Estimated by a model fitted to DFT

zinc-blende GaAs, O_i defect directly beside Si on the As sublattice; ML-estimated HSE06; binding energy (positive if they attract) (between neutral defects) 0.37 eV
ZrN (Fm-3m), Be_Zr bound to a nearest-neighbour Zr vacancy, rock-salt; ML-r2SCAN; kinetic barrier to long-range diffusion 3.08 eV
wurtzite AlN, B-on-Al substitution as a nearest neighbour of a single O interstitial; surrogate HSE06; binding energy of the pair in charge state +1 1.22 eV
SiC (P63mc), indium hopping via vacancies, 4H, on C's site, paired with a vacancy of C, charge -1; estimated r2SCAN; migration barrier 5.02 eV
sinoite (Si2N2O), Li in an interstitial position neighboring vanadium in an interstitial position; estimated hybrid DFT (HSE06); binding energy (positive if they attract) (Li_i(-1) + vanadium_i(0) → Li_i–vanadium_i(-1)) 1.05 eV
hexagonal GaN, Sr on Ga's site next to interstitial C; surrogate HSE06; energy released by the reaction Sr_Ga(-1) + C_i(+2) → Sr_Ga–C_i(+1) 1.59 eV
fluorite CaF2, 1NN complex of interstitial Mn with one Ta atom in place of a host Ca atom; ML-predicted HSE06; defect-pair binding energy for Ta_Ca(-1) + Mn_i(-1) → Ta_Ca–Mn_i(-2) 1.23 eV
monoclinic ZrO2 (P21/c), Na interstitial directly beside Nb at a site normally held by Zr; estimated HSE06 (remark: shallow levels aren't counted); (+1/0) level measured from the valence band maximum 4.14 eV
Sc2O3 (Ia-3), interstitially diffusing Ca with charge +2, bixbyite; estimated r2SCAN; migration barrier 1.85 eV
HfZrO4 (Pc), Te on O's site next to interstitial Co, an ordered alloy; ML-estimated HSE06; binding energy for E_F pinned at the conduction band's bottom 0.63 eV
bixbyite In2O3, Ca_In-Li_In complex; estimated HSE06 (remark: shallow levels aren't counted); transition level above valence band (0/-1) 1.21 eV
zircon, ZrSiO4, Zn(i) carrying total charge 0; surrogate r2SCAN; migration barrier 0.34 eV